Neural-network predictions for real and hypothetical materials.

formula, method, remark, modulus of elasticity in tension [GPa]
amorphous Si0.93B0.07OxNy (N/(N+O) = 0.18), ML-r2SCAN+rVV10, a learned potential made the glass, 88
amorphous As7S34Te59, ML-r2SCAN+rVV10, a learned potential made the glass, 17.5